A fitted model's guesses for known or invented materials (not first-principles results)

Formula, Symmetry, Theory, Reflectance at 633 nm [%]
trigonal Cr₅Al₃MnB₈, P3̄m1, ML-r²SCAN, 49.6
orthorhombic Sn₂Sc₅Ge₂, Cmce, ML-r²SCAN, 47.0
tetragonal Ru₄Mo₄Bi₃Sr₅O₂₄, P4/mmm, ML-r²SCAN, 26.0
orthorhombic Ir₂Ho₃Ge₃, Cmcm, ML-r²SCAN, 44.2
orthorhombic Ga₄CuRh₃, Pmmm, ML-r²SCAN, 53.7
tetragonal Ir₄In₇Al₃La₃Li₄, P4̄m2, ML-r²SCAN, 53.9
orthorhombic CoSi₄Ge₄Pd₃, Imm2, ML-r2SCAN+rVV10, 52.3
tetragonal NiMo₂, I4/mmm, ML-r²SCAN, 63.3
tetragonal Pb₄Pd₃IrCa₂, P4̄m2, ML-r²SCAN, 62.9
orthorhombic Fe₈InZn₃Sr₈, Imm2, ML-r²SCAN, 50.4
orthorhombic Sc₄B₄Mo₃Ru₁₀Rh₂, Amm2, ML-r²SCAN, 59.3
Y4Mg3Fe3Si8Os2, P-4m2, ML-r²SCAN, 48.6
tetragonal BiGa₄Cu₅, P4/mmm, ML-r²SCAN, 75.7
triclinic Al₃SrB, P1̄, ML-r²SCAN, 57.4
Nb2Si5Tc3, Pm-3m, ML-r²SCAN, 48.1
tetragonal PdNi₂Hf₂, P4/mbm, ML-r²SCAN, 53.2